Machine-learning estimates, not calculations

| Crystal | Space group | System | Method | Remark | Result |
|---|---|---|---|---|---|
| quartz (SiO2) | P3221 | substitutional Y on the Si site and K at an interstitial site on neighbouring sites | ML-predicted HSE06 | - | binding energy (positive if they attract) (Y_Si(-1) + K_i(-1) → Y_Si–K_i(-2)) -0.03 eV |
| monoclinic ZrO2 | - | Mg at a site normally held by Zr in the first coordination shell of Y at a site normally held by Zr | ML-predicted HSE06 | shallow levels aren't counted | 0/-1 level relative to the VBM 0.99 eV |
| rutile TiO2 | - | complex of the Ga-on-Ti substitution and Fe at a site normally held by Ti at nearest-neighbour separation | estimated HSE06 | - | energy released by the reaction Fe_Ti(+1) + Ga_Ti(-1) → Fe_Ti–Ga_Ti(0) 0.17 eV |
| 3C-SiC | F-43m | substitutional Sc on the C site with the Zn-on-C substitution as its nearest neighbour | estimated HSE06 | - | pair binding energy (Sc_C(+1) + Zn_C(+1) → Sc_C–Zn_C(+2)) 1.47 eV |
| diamond (C) | - | bismuth replacing a carbon atom paired with a carbon interstitial | ML-HSE06 | shallow levels aren't counted | +1/0 ionization level above the VBM 2.11 eV |
| fluorite CaF2 | - | Sc_Ca-C_i complex | ML-HSE06 | - | binding energy (positive if they attract) (Sc_Ca(-1) + C_i(-1) → Sc_Ca–C_i(-2)) 0.52 eV |
| rutile GeO2 | - | nearest-neighbour pair of the Al-on-Ge substitution and the F_i defect | ML-estimated HSE06 | - | binding energy of the complex formed via Al_Ge(-1) + F_i(0) → Al_Ge–F_i(-1) 0.41 eV |
| wurtzite ZnO | P63mc | interstitial Zn atom adjacent to the Ta_Zn substitutional defect | ML-estimated HSE06 | - | pair binding energy for a Fermi level at the valence band's top -2.31 eV |
| zinc-blende BAs | - | In on the B site paired with a B interstitial | ML-estimated HSE06 | - | binding energy (positive if they attract) (In_B(0) + B_i(-1) → In_B–B_i(-1)) 0.24 eV |
| diamond cubic Si | Fd-3m | interstitial Cl next to interstitial Fe | ML-HSE06 | - | binding energy (positive if they attract) (Cl_i(0) + Fe_i(0) → Cl_i–Fe_i(0)) 0.7 eV |
| zinc-blende GaSb | - | Pd(i), q = +1 | estimated r2SCAN | - | kinetic barrier to long-range diffusion 0.22 eV |
| 2H-AlN | - | S-on-N substitution and an interstitial Mn atom side by side | ML-HSE06 | shallow levels aren't counted | ε(+4/+3) above the valence band maximum 0.35 eV |